Estimated by a model fitted to DFT

At the ML-estimated HSE06 level, the Be_Si-Si_O pair in orthorhombic Si2N2O (remark: shallow levels aren't counted) shows a position of the +2/+1 level above the VBM of 1.58 eV. At the ML-estimated HSE06 level, F substituting for O adjacent to the Cu interstitial in alpha-quartz SiO2 (P3221) (remark: shallow levels aren't counted) shows a +2/0 ionization level above the VBM of 3.35 eV. According to ML-predicted HSE06, the Zr_Ge-V_Ge pair in rutile GeO2 (P42/mnm) (remark: shallow levels aren't counted) has a -2/-3 level, VBM-referenced of 1.84 eV. At the ML-HSE06 level, Lu on Y's site next to a vacancy of Y in bixbyite Y2O3 (remark: shallow levels aren't counted) shows an energy of the +1/0 transition above the valence band top of 0.98 eV. At the surrogate HSE06 level, the first-neighbour pair formed by the Ga vacancy and Y occupying one Ga site in zinc-blende GaAs (remark: shallow levels aren't counted) shows a transition level above valence band (-2/-3) of 0.72 eV. At the ML-HSE06 level, S substituting for Si beside an Ag atom occupying a Si site in 3C-SiC (remark: shallow levels aren't counted) shows a +2/+1 ionization level above the VBM of 0 eV. According to estimated HSE06, the C_O-Ti_Hf complex in HfSiO4 (I41/amd) (remark: shallow levels aren't counted) has a -2/-3 level, VBM-referenced of 5.29 eV. At the ML-estimated HSE06 level, interstitial carbon next to a sodium atom at an interstitial site in diamond cubic Si (Fd-3m) (remark: shallow levels aren't counted) shows a position of the 0/-1 level above the VBM of 1.09 eV.